| Formula | Space group | Case | Theory | Remark | Result |
|---|---|---|---|---|---|
| Sr2CuCl6 | Fm-3m | - | ML-r2SCAN+U | - | highest phonon frequency 303 cm-1 |
| Cu7GaTe2 | I4/mmm, #139 | - | ML-r2SCAN meta-GGA | - | elastic constant (C66) 27 GPa |
| SrLiLaSiTe5O | P-3 | - | ML-r2SCAN+rVV10 | - | hydrostatic bulk modulus 32 GPa |
| ordered Zn0.75Mg0.25Se | I-42m, #121 | - | ML-r2SCAN meta-GGA | - | mean sound speed 2.6 km/s |
| Cs3I2Br | P-3m1, #164 | - | ML-r2SCAN+rVV10 shifted to the HSE06 gap | - | birefringence at 589 nm 0.004 |
| ordered BeTe0.5Se0.5 | Pmc2_1, #26 | - | ML-r2SCAN+rVV10 shifted to the HSE06 gap | - | refractive index at 589 nm 2.6 |
| K17GdMn4Cl32 | P-1, #2 | - | ML-r2SCAN+U+rVV10 | - | electron density of states mass 10 m_e |
| GdCrSO6 | P-31c, #163 | - | ML-r2SCAN+U+rVV10 | - | hole mass (in the ab plane) 9 m_e |
| Mg3Zr3Bi6Te2Pd6Ru | P1, #1 | at 300 K | ML-r2SCAN meta-GGA | - | isochoric heat capacity 1.8 MJ/(m³ K) |
| CH3CsN2O | Pbca, #61 | - | ML-r2SCAN+rVV10 | - | distance to the next conduction band 0.2 eV |
| SrAgAl3 | I4mm, #107 | - | ML-r2SCAN meta-GGA | - | elastic constant (C13) 52 GPa |
| HfTiGe | P4/nmm, #129 | V_{Ge} (q = 0), Ge-rich | ML-r2SCAN meta-GGA | - | change of net moment 0.0 μB |
| LaMn2F8 | C2/m, #12 | - | ML-r2SCAN shifted to the HSE06 gap | - | refractive index at 589 nm 1.5 |
| KCa2Br5 | I4/mcm | - | ML-r2SCAN+rVV10 | - | universal anisotropy index 0.4 |
| Ag2GaIn2 | P-3m1, #164 | - | ML-r2SCAN meta-GGA | - | absorption of a small sphere in water (400 to 700 nm) 7.0 μm²/μm³ |
| NaNiF3 | Pm-3m | - | ML-r2SCAN+U shifted to the HSE06 gap | - | onset of direct absorption at 10 per μm 6.8 eV |
| Sr2CuPd3Zn4 | P-4m2, #115 | - | ML-r2SCAN meta-GGA | - | least unscreened plasma energy over polarisations 4.0 eV |
| LuCrN2 | P6_3/mmc, #194 | - | ML-r2SCAN meta-GGA | - | universal anisotropy index 0.06 |
| ordered AgAlSe0.5S1.5 | Cmcm, #63 | - | ML-r2SCAN shifted to the HSE06 gap | - | onset of direct absorption at 1 per μm 3.2 eV |
| TiCr2Os9 | I4/mmm, #139 | - | ML-r2SCAN meta-GGA | - | density 18 g/cm³ |
| FeVSbO6 | P4_2nm, #102 | - | ML-r2SCAN+U | - | vibrational free energy (100 K) 73 meV/atom |
| CuGaO2 | I-42d, #122 | V_{Cu} (q = 0) | ML-r2SCAN meta-GGA | - | change of the net moment by a vacancy 0.39 μB |
| Li4BaN2 | I4_1/amd, #141 | - | ML-r2SCAN shifted to the HSE06 gap | - | birefringence at long wavelengths 0.16 |
| La2RhPd3Ge2 | P3m1 | - | ML-r2SCAN meta-GGA | probably metallic, and in good metals electrons carry most of the heat | minimum lattice thermal conductivity 0.58 W/(m K) |